Approximate values: calculated results with some random noise added.

Next is As on Ge's site next to interstitial F in diamond-cubic Ge (Fd-3m), where approximate HSE06 hybrid DFT puts the association energy (positive means attraction) for neutral pair from neutral constituents at 1.17 eV.
Applied to the P-F pair (P_Si–F_i) in low quartz (SiO2) (remark: P_Si–F_i(0) is lower with its parts further apart; F_i can rearrange into a lower defect), approximate HSE06 hybrid DFT gives the association energy (positive means attraction) for neutral pair from neutral constituents as 4.85 eV.
The predicted association energy (positive means attraction) for neutral pair from neutral constituents for the B-B pair (B_Mg–B_Mg) in MgO (Fm-3m, no. 225), using approximate HSE06 hybrid DFT, is about 4.7 eV.
This section concerns the F-F pair (F_C–F_i) in 4H-SiC, whose association energy (positive means attraction) for neutral pair from neutral constituents in approximate HSE06 hybrid DFT is 4.6 eV.
If you need the association energy (positive means attraction) for neutral pair from neutral constituents for Ga on Zn's site next to Zn on Ga's site in InGaZnO4 (P2/m, an ordered alloy), approximate HSE06 hybrid DFT gives 2.5 eV.
For the Al-N pair (Al_Zn–N_Se) in zinc-blende ZnSe (F-43m, no. 216), the association energy (positive means attraction) for neutral pair from neutral constituents expected from approximate HSE06 hybrid DFT is 2.95 eV.
The approximate HSE06 hybrid DFT association energy (positive means attraction) for neutral pair from neutral constituents for the Al-Be pair (Al_B–Be_B) in h-BN is about 0.8 eV.
